ML-r²SCAN+rVV10 with HSE06 band edges gives KF(100) [Fm-3m] on an AgGaTe2(101) [I-42d] substrate a valence band offset Ev(KF) − Ev(AgGaTe2) of -3.52 eV.
ML-r²SCAN+rVV10 with HSE06 band edges predicts that SrF2(110) [Fm-3m] on a CsGeI3(11-20) [R3m] substrate has a valence band offset Ev(SrF2) − Ev(CsGeI3) of -3.76 eV.
ML-r²SCAN+rVV10 with HSE06 band edges predicts that P-1 Te3SeO8(001) on I41/a SrWO4(112), fit 2 has a valence band offset Ev(Te3SeO8) − Ev(SrWO4) of 0.98 eV.
ML-r²SCAN+rVV10 with HSE06 band edges gives P21 HfZrO4(10-2) [ferroelectric hafnia (210)] on P-3m1 Tm2O2S(0001) (remark: 4f levels left out) a valence band offset Ev(HfZrO4) − Ev(Tm2O2S) of -1.30 eV.
ML-r²SCAN+rVV10 with HSE06 band edges gives GeSe(001) [Pnma] on a MgSiN2(010) [Pna21] substrate a valence band offset Ev(GeSe) − Ev(MgSiN2) of 1.96 eV.
ML-r²SCAN+rVV10 with HSE06 band edges predicts that GeO2(100) [P42/mnm] on a Mg2PN3(100) [Cmc21] substrate has a valence band offset Ev(GeO2) − Ev(Mg2PN3) of -3.03 eV.
ML-r²SCAN+rVV10 with HSE06 band edges gives MgSiN2(010) [Pna21] on a ZnP2(001) [P43212] substrate a valence band offset Ev(MgSiN2) − Ev(ZnP2) of -1.36 eV.
ML-r²SCAN+rVV10 with HSE06 band edges gives Ca4As2O(101) [I4/mmm] on a CdTe(110) [F-43m] substrate a valence band offset Ev(Ca4As2O) − Ev(CdTe) of 0.45 eV.
ML-r²SCAN+rVV10 with HSE06 band edges gives In4Sn3O12(001) [P-1] on a RbGeI3(110) [Pm-3m] substrate a valence band offset Ev(In4Sn3O12) − Ev(RbGeI3) of -3.54 eV.
ML-r²SCAN+rVV10 with HSE06 band edges predicts that ZnTe(110) [F-43m] on a V2O5(001) [P21/m] substrate has a valence band offset Ev(ZnTe) − Ev(V2O5) of 2.48 eV.
ML-r²SCAN+rVV10 with HSE06 band edges gives NaCl(100) [Fm-3m] on a CsAu(110) [Pm-3m] substrate a valence band offset Ev(NaCl) − Ev(CsAu) of -3.85 eV.
ML-r²SCAN+rVV10 with HSE06 band edges predicts that CdZnTe2(112) [P-4m2] [zincblende (110)] on a FeSe2(101) [Pnnm] substrate has a valence band offset Ev(CdZnTe2) − Ev(FeSe2) of 0.11 eV.
ML-r²SCAN+rVV10 with HSE06 band edges gives Sr3V2O8(0001) [R-3m] on an Y6WO12(11-20) [R-3] substrate a valence band offset Ev(Sr3V2O8) − Ev(Y6WO12) of -0.77 eV.
ML-r²SCAN+rVV10 with HSE06 band edges gives BN(0001) [P63/mmc] on a SrTe(100) [Fm-3m] substrate a valence band offset Ev(BN) − Ev(SrTe) of -2.37 eV.
ML-r²SCAN+rVV10 with HSE06 band edges gives PdS2(001) [Pbca] on a CuAlTe2(110) [I-42d] substrate a valence band offset Ev(PdS2) − Ev(CuAlTe2) of -0.09 eV.
ML-r²SCAN+rVV10 with HSE06 band edges predicts that ZnSe(110) [F-43m] on a PrAlO3(11-20) [R-3c] substrate (remark: 4f levels left out) has a valence band offset Ev(ZnSe) − Ev(PrAlO3) of 2.57 eV.
ML-r²SCAN+rVV10 with HSE06 band edges predicts that Si(110) [Fd-3m] on a Ba4Ta2O9(0001) [P63/m] substrate, lattice match 2 has a valence band offset Ev(Si) − Ev(Ba4Ta2O9) of 0.85 eV.
ML-r²SCAN+rVV10 with HSE06 band edges gives CuAlS2(110) [I-42d] on an InAlAs2(100) [P-4m2] [zincblende (110)] substrate a valence band offset Ev(CuAlS2) − Ev(InAlAs2) of -0.76 eV.
ML-r²SCAN+rVV10 with HSE06 band edges predicts that In2O3(110) [Ia-3] on a Cu2HgSiTe4(110) [I-42m] substrate has a valence band offset Ev(In2O3) − Ev(Cu2HgSiTe4) of -2.37 eV.
ML-r²SCAN+rVV10 with HSE06 band edges gives Cu2SiS3(010) [Cc] on a MgBe2N2(0001) [P-3m1] substrate a valence band offset Ev(Cu2SiS3) − Ev(MgBe2N2) of 0.55 eV.
ML-r²SCAN+rVV10 with HSE06 band edges predicts that InGaN2(100) [Pmc21] [wurtzite (11-20)] on a BaF2(111) [Fm-3m] substrate has a valence band offset Ev(InGaN2) − Ev(BaF2) of 4.63 eV.
ML-r²SCAN+rVV10 with HSE06 band edges predicts that PbZrO3(100) [Pbam] on a CuGaSe2(110) [I-42d] substrate, lattice match 2 has a valence band offset Ev(PbZrO3) − Ev(CuGaSe2) of -0.79 eV.
ML-r²SCAN+rVV10 with HSE06 band edges gives CoAsS(010) [Pca21] on a Cu2CdGeTe4(110) [I-42m] substrate a valence band offset Ev(CoAsS) − Ev(Cu2CdGeTe4) of -0.66 eV.
ML-r²SCAN+rVV10 with HSE06 band edges predicts that Fd-3m MgAl2O4(100) on Pm-3m BaSnO3(100), fit 2 has a valence band offset Ev(MgAl2O4) − Ev(BaSnO3) of -0.81 eV.
ML-r²SCAN+rVV10 with HSE06 band edges predicts that XeF2(110) [I4/mmm] on a BaSiF6(11-20) [R-3m] substrate has a valence band offset Ev(XeF2) − Ev(BaSiF6) of 1.88 eV.
ML-r²SCAN+rVV10 with HSE06 band edges predicts that CdS(10-10) [P63mc] on a Sr3GaN3(10-11) [P63/m] substrate has a valence band offset Ev(CdS) − Ev(Sr3GaN3) of -0.99 eV.
ML-r²SCAN+rVV10 with HSE06 band edges gives InSb(100) [F-43m] on a CdS(110) [F-43m] substrate a valence band offset Ev(InSb) − Ev(CdS) of 1.78 eV.
ML-r²SCAN+rVV10 with HSE06 band edges gives CdSiAs2(110) [I-42d] on a CdS(0001)A [P63mc] substrate a valence band offset Ev(CdSiAs2) − Ev(CdS) of 1.15 eV.
ML-r²SCAN+rVV10 with HSE06 band edges predicts that P3221 SiO2(01-11) on R3m InSe(0001) has a valence band offset Ev(SiO2) − Ev(InSe) of -3.53 eV.
ML-r²SCAN+rVV10 with HSE06 band edges predicts that Pnma GdGaO3(001) on Pbam Bi2Al4O9(010) (remark: 4f levels left out) has a valence band offset Ev(GdGaO3) − Ev(Bi2Al4O9) of -0.39 eV.
ML-r²SCAN+rVV10 with HSE06 band edges predicts that C2/m MnPS3(001) on R-3m KErS2(0001) (remark: 4f levels left out) has a valence band offset Ev(MnPS3) − Ev(KErS2) of -2.28 eV.
ML-r²SCAN+rVV10 with HSE06 band edges predicts that Fm-3m CaSe(100) on R-3 MnTiO3(01-12) has a valence band offset Ev(CaSe) − Ev(MnTiO3) of 0.77 eV.